Rough figures, taken from calculations and perturbed at random.

The binding energy for neutral defects (positive = bound) obtained with approximate DFT-HSE06 for the (N_O + Al_Hf) complex in ordered Hf0.5Zr0.5O2 (Pc, #7, long-range-ordered alloy) is about 2.01 eV.
Entry for the (v_W + v_S) complex in 2H-tungsten disulfide (P63/mmc, #194): approximate DFT-HSE06 binding energy for neutral defects (positive = bound) = 2.2 eV.
We report the approximate DFT-HSE06 binding energy for neutral defects (positive = bound) for the (Na_Zn + Na_Zn) complex in zinc blende ZnS (F-43m, #216) as about 1.82 eV.
For the binding energy for neutral defects (positive = bound) for Sn on In's site next to interstitial H in CuAu-I ordered InGaAs2 (P-4m2, an ordered alloy), the approximate DFT-HSE06 value is about 0.28 eV.
